ML estimates for known or invented materials (not first-principles results).

Within ML-r2SCAN+rVV10, P4/mmm FePt(100) on I-42d SiO2(101) (remark: this method failed a lab check) is found to have a work of separation of 2.27 J/m2.
orthorhombic CaZrO3(100)/tetragonal La2O2Te(103) was studied in ML-r2SCAN+rVV10 (remark: this method failed a lab check), where its work of separation equals 1.33 J/m2.
Within ML-r2SCAN+rVV10, body-centered tetragonal Pa(101)/orthorhombic Cu3Sn(001) (remark: this method failed a lab check) is found to have a work of separation of 2.83 J/m2.
Within ML-r2SCAN+rVV10, CuAu-I-type MnPt(001)/face-centered cubic Pt(100) (remark: this method failed a lab check) is found to have a work of separation of 5.19 J/m2.
trigonal BaMg2As2(10-11)/palmierite-type Ba3V2O8(0001) was studied in ML-r2SCAN+rVV10 (remark: this method failed a lab check), where its work of separation equals 0.68 J/m2.
orthorhombic ZrGeTe4(010)/cubic BeS(110) was studied in ML-r2SCAN+rVV10 (remark: this method failed a lab check), where its work of separation equals 0.17 J/m2.
Within ML-r2SCAN+rVV10, Im-3m Na(110) on Fm-3m Rh(111) (remark: this method failed a lab check) is found to have a work of separation of 1.79 J/m2.
Within ML-r2SCAN+rVV10, Pna21 ZnGeN2(100) on I-4 Cu2ZnSnS4(001), fit 2 (remark: this method failed a lab check) is found to have a work of separation of 1.70 J/m2.
Within ML-r2SCAN+rVV10, trigonal ZrSe2(0001)/orthorhombic Ag5SbS4(010) (remark: this method failed a lab check) is found to have a work of separation of 0.23 J/m2.
Within ML-r2SCAN+rVV10, orthorhombic ScGe(001)/cubic ThN(100) (remark: this method failed a lab check) is found to have a work of separation of 1.82 J/m2.
Within ML-r2SCAN+rVV10, P4/nmm HfSiS(001) on R-3m CdCl2(0001) (remark: this method failed a lab check) is found to have a work of separation of 0.23 J/m2.
hexagonal Be(0001)/orthorhombic MgGeN2(100) was studied in ML-r2SCAN+rVV10 (remark: this method failed a lab check), where its work of separation equals 2.17 J/m2.
hexagonal YSi2(10-11)/cubic CaO(100) was studied in ML-r2SCAN+rVV10 (remark: this method failed a lab check), where its work of separation equals 0.76 J/m2.
Within ML-r2SCAN+rVV10, body-centered cubic Li(110)/rhombohedral InSe(0001) (remark: this method failed a lab check) is found to have a work of separation of 1.16 J/m2.
Within ML-r2SCAN+rVV10, rhombohedral NaRhO2(0001)/tetragonal ZnGa2S4(100) (remark: this method failed a lab check) is found to have a work of separation of 0.61 J/m2.
hexagonal CdSe(10-10)/cubic InAs(100) was studied in ML-r2SCAN+rVV10 (remark: this method failed a lab check), where its work of separation equals 0.84 J/m2.
rhombohedral NaScO2(10-14)/hexagonal La10Si8O3(10-10) was studied in ML-r2SCAN+rVV10 (remark: this method failed a lab check), where its work of separation equals 0.94 J/m2.
Within ML-r2SCAN+rVV10, orthorhombic P2O5(100)/cubic ZnSe2(110) (remark: this method failed a lab check) is found to have a work of separation of 0.20 J/m2.
Within ML-r2SCAN+rVV10, Fm-3m CaTe(100) on Fm-3m SrF2(111) (remark: this method failed a lab check) is found to have a work of separation of 0.54 J/m2.
Within ML-r2SCAN+rVV10, Fm-3m K2PtCl6(100) on I-42d CuGaSe2(110), fit 2 (remark: this method failed a lab check) is found to have a work of separation of 0.17 J/m2.
face-centered cubic Au(100)/1T-PtTe2(0001) was studied in ML-r2SCAN+rVV10 (remark: this method failed a lab check), where its work of separation equals 1.24 J/m2.
Within ML-r2SCAN+rVV10, rhombohedral AgInO2(01-12)/rhombohedral CsICl2(0001), lattice match 2 (remark: this method failed a lab check) is found to have a work of separation of 0.35 J/m2.
Within ML-r2SCAN+rVV10, I4/mmm Ba2SnO4(001) on Fm-3m KF(100) (remark: this method failed a lab check) is found to have a work of separation of 0.47 J/m2.
Within ML-r2SCAN+rVV10, P21/m ZrS3(001) on P63/mmc WSe2(0001) (remark: this method failed a lab check) is found to have a work of separation of 0.31 J/m2.
Within ML-r2SCAN+rVV10, hexagonal Zr5Ge3(0001)/Ba2ZrSe4(001) [I4/mmm] (remark: this method failed a lab check) is found to have a work of separation of 1.61 J/m2.
Within ML-r2SCAN+rVV10, orthorhombic NiGe(011)/rhombohedral La4Ti3O12(0001) (remark: this method failed a lab check) is found to have a work of separation of 1.07 J/m2.
P6422 TaSi2(10-10) on Fm-3m Xe(110) was studied in ML-r2SCAN+rVV10 (remark: this method failed a lab check), where its work of separation equals 0.29 J/m2.
Within ML-r2SCAN+rVV10, face-centered cubic Pd(111)/hexagonal YSi2(10-11) (remark: this method failed a lab check) is found to have a work of separation of 4.05 J/m2.
Within ML-r2SCAN+rVV10, cubic KBr(100)/cubic Ge(110) (remark: this method failed a lab check) is found to have a work of separation of 0.19 J/m2.
hexagonal BN(0001)/cubic Rb2Te(111), lattice match 3 was studied in ML-r2SCAN+rVV10 (remark: this method failed a lab check), where its work of separation equals 0.21 J/m2.
Within ML-r2SCAN+rVV10, F-43m AlSb(110) on I4/mmm Th2N2Te(101), fit 2 (remark: this method failed a lab check) is found to have a work of separation of 0.68 J/m2.
Within ML-r2SCAN+rVV10, cubic BAs(111)B/cubic TiC(100), lattice match 2 (remark: this method failed a lab check) is found to have a work of separation of 2.11 J/m2.